Estimated by a model fitted to DFT

{"compound": "tetragonal SnO", "space_group": "P4/nmm", "system": "interstitial vanadium diffusion, q=0", "method": "surrogate HSE06", "migration barrier [eV]": 0.93}
{"compound": "zinc-blende BAs", "system": "Hf_B–V_B pair in charge state -4", "method": "ML-r2SCAN", "migration enthalpy [eV]": 3.83}
{"compound": "alpha-Al2O3", "space_group": "R-3c", "system": "Si on Al's site next to Sn on Al's site", "method": "ML-HSE06", "remark": "shallow levels aren't counted", "(-2/-4) level measured from the valence band maximum [eV]": 8.09}
{"compound": "Hf0.5Zr0.5O2 in hafnia's polar orthorhombic form, with Hf and Zr in alternate (001) planes", "system": "indium on the zirconium site beside calcium on the hafnium site", "method": "surrogate HSE06", "binding energy (Fermi level at mid-gap) [eV]": -0.25}
{"compound": "cassiterite (SnO2)", "system": "C on O's site next to Nb on Sn's site", "method": "ML-estimated HSE06", "binding energy for E_F pinned at mid-gap [eV]": -0.54}
{"compound": "anatase TiO2", "system": "H atom at an interstitial site beside a Fe atom at an interstitial site", "method": "estimated HSE06", "binding energy (attraction positive) for Fe_i(+2) + H_i(+1) → Fe_i–H_i(+3) [eV]": -0.08}
{"compound": "HfO2", "space_group": "Pca21", "system": "1NN complex of Sr substituting for Hf with substitutional Al on the Hf site", "method": "surrogate HSE06", "binding energy evaluated at the conduction band's bottom [eV]": 0.11}
{"compound": "zinc-blende ZnS", "space_group": "F-43m", "system": "Cl_S substitution next to a Cu atom at an interstitial site", "method": "estimated HSE06", "binding energy (positive if they attract) (Cl_S(+1) + Cu_i(+1) → Cl_S–Cu_i(+2)) [eV]": -0.35}
{"compound": "hafnon (HfSiO4)", "system": "V_Hf-V_O complex", "method": "ML-predicted HSE06", "remark": "shallow levels aren't counted", "transition level above valence band (0/-2) [eV]": 1.78}
{"compound": "hexagonal La2O3", "system": "Cu_La substitution paired with Nb at a La site", "method": "surrogate HSE06", "binding energy with pair and constituents neutral [eV]": 5.12}
{"compound": "zinc-blende GaAs", "system": "Be on Ga's site next to interstitial H", "method": "surrogate HSE06", "complex binding energy with E_F at the conduction band's bottom [eV]": -0.12}
{"compound": "Si2N2O", "space_group": "Cmc21", "system": "Mn occupying one Si site adjacent to P occupying one O site", "method": "ML-HSE06", "complex binding energy for total charge +2 [eV]": 1.23}